Estimates for ideal, clean interfaces

tetragonal In(001)/cubic BN(110) interface by surrogate r²SCAN+rVV10 (remark: this method failed a lab check: work of separation) -> work of separation 0.41 J/m²
hexagonal Nb₂GaC(0001)/monoclinic MoO₂(101̄) interface by surrogate r²SCAN+rVV10 -> work of separation 3.64 J/m²
I4/mcm CuAl2(110) on Pm-3m YZn(100) by surrogate r²SCAN+rVV10 -> work of separation 2.73 J/m²
tetragonal Gd₂BiO₂(101)/rhombohedral Pd₂₀Te₇(112̄0) interface by surrogate r²SCAN+rVV10 -> work of separation 1.51 J/m²
cubic ZrC(100)/monoclinic SrBi₂O₄(100) interface by surrogate r²SCAN+rVV10 (remark: this method failed a lab check: work of separation) -> work of separation 0.55 J/m²
cubic Ta(110)/cubic TiRe(110) interface by surrogate r²SCAN+rVV10 -> work of separation 5.33 J/m²
cubic LaPt₂(111)/hexagonal Tm(0001) interface by surrogate r²SCAN+rVV10 -> work of separation 3.14 J/m²
Fm-3m TaN(100) on R-3 TiNb3O6(10-11) by surrogate r²SCAN+rVV10 (remark: this method failed a lab check: work of separation) -> work of separation 1.61 J/m²
cubic SrCl₂(111)/cubic ZnTe(110) interface by surrogate r²SCAN+rVV10 -> work of separation 0.26 J/m²
hexagonal ZrNi₃(101̄0)/cubic CdO(100) interface by surrogate r²SCAN+rVV10 (remark: this method failed a lab check: work of separation) -> work of separation 2.36 J/m²
orthorhombic NiSi(011)/tetragonal Ta₂Se(001) interface by surrogate r²SCAN+rVV10 -> work of separation 0.71 J/m²
rhombohedral TlBiTe₂(101̄4)/cubic CdTe(100) interface by surrogate r²SCAN+rVV10 -> work of separation 0.56 J/m²